Machine-learning estimates, not calculations

- tetragonal CrO<sub>2</sub>(100)/rhombohedral Ni<sub>3</sub>Se<sub>2</sub>(01-12) junction: surrogate r2SCAN+rVV10 work of separation 1.24 J/m^2
- hexagonal Co(0001)/cubic Rb<sub>2</sub>O(111) junction: surrogate r2SCAN+rVV10 (remark: this method failed a lab check: work of separation) work of separation 0.66 J/m^2
- Pm-3m TaIr3(111) on P-62m TaN(11-20): surrogate r2SCAN+rVV10 work of separation 3.04 J/m^2
- P-6m2 MoC(10-10) on Pnnm FeSe2(010): surrogate r2SCAN+rVV10 (remark: this method failed a lab check: work of separation) work of separation 1.45 J/m^2
- P4/mbm YB4(001) on Fd-3m C(100): surrogate r2SCAN+rVV10 (remark: this method failed a lab check: work of separation) work of separation 3.69 J/m^2
- R3c Ag3AsSe3(11-20) on Pnma MoO3(100): surrogate r2SCAN+rVV10 work of separation 0.3 J/m^2
- Tl(0001) on Y2Si2O7(111) (thortveitite structure): surrogate r2SCAN+rVV10 (remark: this method failed a lab check: a work of adhesion's change between two substrates) work of separation 0.49 J/m^2
- perovskite GdScO<sub>3</sub>(110)/cubic ZnS(110) junction: surrogate r2SCAN+rVV10 work of separation 0.74 J/m^2